Machine-learning estimates, not calculations

* Fd-3m HfMo2(111) on R3m MoS2(0001): ML-estimated r²SCAN+rVV10 (remark: this method failed a lab check: work of separation) W_sep 2.4 J/m^2
* lithium oxide (111)–gold(111) interface: ML-estimated r²SCAN+rVV10 (remark: this method failed a lab check: a work of adhesion's change between two substrates) W_sep 0.6 J/m^2
* monoclinic Ba2Bi2O5(10-1) with a hexagonal carbon(0001) overlayer: ML-estimated r²SCAN+rVV10 (remark: this method failed a lab check: work of separation) W_sep 0.3 J/m^2
* monoclinic scandium niobate (010) with a cubic TbHg(110) overlayer: ML-estimated r²SCAN+rVV10 (remark: this method failed a lab check: work of separation) W_sep 1.6 J/m^2
* Pm-3m YMg(111) on Pnma GdGaO3(110): ML-estimated r²SCAN+rVV10 (remark: this method failed a lab check: work of separation) W_sep 2.4 J/m^2
* tetragonal tungsten disilicide (001) with a fcc thorium(111) overlayer: ML-estimated r²SCAN+rVV10 W_sep 3.6 J/m^2
* orthorhombic Cu3Sn(100) with a titanium disilicide (001) (Fddd) overlayer: ML-estimated r²SCAN+rVV10 W_sep 2.6 J/m^2
* Pnnm InS(010) on P21/m PbTi3O7(101): ML-estimated r²SCAN+rVV10 W_sep 0.9 J/m^2
* calcium fluoride (110)–CuPd(110) interface: ML-estimated r²SCAN+rVV10 (remark: this method failed a lab check: a work of adhesion's change between two substrates) W_sep 0.7 J/m^2
* tetragonal germanium dioxide (100) with a rhombohedral KErS2(10-14) overlayer: ML-estimated r²SCAN+rVV10 W_sep 0.6 J/m^2
* hexagonal Ta2GaC(0001) with a cubic LaPd3(111) overlayer: ML-estimated r²SCAN+rVV10 W_sep 3.9 J/m^2
* monoclinic Pt6Si5(001) with a B2 VTc(111) overlayer: ML-estimated r²SCAN+rVV10 W_sep 4.5 J/m^2
* monoclinic arsenic telluride (100) with an orthorhombic palladium tetrafluoride (100) overlayer: ML-estimated r²SCAN+rVV10 W_sep 1.1 J/m^2
* Fm-3m Cu(111) on I4/mcm Zr2Ni(110): ML-estimated r²SCAN+rVV10 W_sep 3.5 J/m^2
* fcc platinum(110) with a tetragonal tetrapalladium sulfide (110) overlayer: ML-estimated r²SCAN+rVV10 W_sep 3.6 J/m^2
* body-centered tetragonal indium(101) with an AlB2-type ytterbium disilicide (11-21) overlayer: ML-estimated r²SCAN+rVV10 W_sep 1.2 J/m^2
* tetragonal zinc fluoride (110) with a bcc tungsten(110) overlayer: ML-estimated r²SCAN+rVV10 (remark: this method failed a lab check: work of separation) W_sep 1.1 J/m^2
* strontium molybdate (001)–silver(001) interface: ML-estimated r²SCAN+rVV10 (remark: this method failed a lab check: a work of adhesion's change between two substrates) W_sep 0.6 J/m^2
* C2/c ZnSiO3(100) on P21/c La2Si2O7(001): ML-estimated r²SCAN+rVV10 W_sep 1.7 J/m^2
* rhombohedral SnSb2Te4(0001) with a L12 ThRh3(111) overlayer: ML-estimated r²SCAN+rVV10 (remark: this method failed a lab check: work of separation) W_sep 2 J/m^2
* orthorhombic Ti9Se2(010) with a CsCl-type TmTl(110) overlayer: ML-estimated r²SCAN+rVV10 W_sep 2.1 J/m^2
* rhombohedral RbHoS2(10-11) with a cubic dysprosium dihydride (111) overlayer: ML-estimated r²SCAN+rVV10 (remark: this method failed a lab check: work of separation) W_sep 0.8 J/m^2
* orthorhombic aluminum tantalate (010) with a fcc copper(111) overlayer: ML-estimated r²SCAN+rVV10 (remark: this method failed a lab check: work of separation) W_sep 1 J/m^2
* P4/nmm Ta2Se(001) on Fm-3m CaTe(100): ML-estimated r²SCAN+rVV10 (remark: this method failed a lab check: work of separation) W_sep 0.4 J/m^2
* P-62m Pt2Ge(10-10) on P4/nmm LiOH(001): ML-estimated r²SCAN+rVV10 (remark: this method failed a lab check: work of separation) W_sep 0.4 J/m^2
* hexagonal Zr5Al3C(10-11) with a hexagonal tantalum diboride (10-11) overlayer: ML-estimated r²SCAN+rVV10 W_sep 3 J/m^2
* rhombohedral Ba3Nb2O8(0001) with a tetragonal TaMoN(001) overlayer: ML-estimated r²SCAN+rVV10 (remark: this method failed a lab check: work of separation) W_sep 0.4 J/m^2
* rhombohedral alumina(0001) with a hexagonal niobium disilicide (0001) overlayer: ML-estimated r²SCAN+rVV10 (remark: this method failed a lab check: work of separation) W_sep 1.6 J/m^2
* cubic MgPd(111) with a cubic YZn(111) overlayer: ML-estimated r²SCAN+rVV10 W_sep 3.2 J/m^2
* orthorhombic BaAu2P4(001) with a bcc niobium(100) overlayer: ML-estimated r²SCAN+rVV10 (remark: this method failed a lab check: work of separation) W_sep 4.5 J/m^2
* Fm-3m ScAs(100) on P-4m2 InGaSb2(001) [zincblende (100)]: ML-estimated r²SCAN+rVV10 (remark: this method failed a lab check: work of separation) W_sep 0.7 J/m^2
* tetragonal zirconia(100) with an orthorhombic lanthanum yttrium oxide (001) overlayer: ML-estimated r²SCAN+rVV10 W_sep 1.8 J/m^2